Q: What does ML-r2SCAN+rVV10 with HSE06 band edges give for Fd-3m Si(111) on Pnma Cs2S(001)?
A: The valence band offset Ev(film) − Ev(substrate) is 1.12 eV.

Q: What does ML-r2SCAN+rVV10 with HSE06 band edges give for the cubic PbS(100)/cubic ZnSe(110) heterojunction?
A: The valence band offset Ev(film) − Ev(substrate) is 0.78 eV.